zinc blende SnGe, (100) facet by ML-RPBE -> RPBE Ead(CO) -0.34 eV